Estimates, from a fitted model

Columns: ML-estimated static dielectric constant; ML-estimated highest Γ-point phonon frequency [wavenumbers]
Ba₂HoNb₀.₉₈Ta₀.₀₂Ce₀.₀₁₈O₆.₀₃₆ = 40 809
holmium yttrium scandium oxide Ho₀.₂Y₀.₈ScO₃ [Pnma] = 24 683
CsDySe2 = 11 179
Fe₂As₄Pb₃O₁₆ = 19 930
Ca2NGaO6 = 13 1240
EuGa3(LaO3)4 = 21 710
SeF₆ [Im-3m] = 3.5 848
CsNbSO₆ = 16 1263
Cd₃B₁₀Br₂O₁₇ = 7.6 1393
CsBaSi₃ScO₉ = 9 1074
Ba₁.₇₅Ce₀.₀₁₈HoCu₀.₂₅NbO₆.₀₄ = 26 803
lanthanum manganese magnesium oxide La₂MnMgO₆ [P2₁/c] = 22 694
ZrSi₃P₈O₂₈ = 5.7 1362
magnesium titanium sulfide MgTi₂S₅ = 26 404
OsCl4 = 4.8 446
Ba2LuTaGe0.0158Ti0.0002O6.032 = 31 820
CuCl₀.₉₂Br₀.₀₈ = 7.0 195
Si₀.₀₄₇₅Ge₀.₉₀₂₅O = 12 764
MnY₂SiH₂O₆ = 11 1766
Tb2ZnO4 = 13 652
Fe₂O₂(N₂O₅)(NO₃)₂ [Pc] = 6.7 1601
potassium lithium nitride KLi₂N = 10 660
barium chromium sulfide BaCr₂S₄ = 12 381
scandium gallium nitride Sc₀.₂Ga₀.₈N [P6₃mc] = 12 722
barium europium niobium sulfide Ba₂EuNbS₆ = 25 403
Si₀.₉₅Ir₀.₀₅O₂ = 4.8 1212
zirconium titanium oxide Zr₀.₄₄Ti₀.₅₆O₂ [P4₂/nmc] = 56 759
calcium strontium manganese oxide Ca₀.₃₇Sr₀.₆₃MnO₃ = 38 721
Ga4Sb3As = 15 248
Ba₄GdB₃O₁₀ = 12 1250
lanthanum dysprosium oxide LaDyO₃ = 28 600
DyOF = 12 509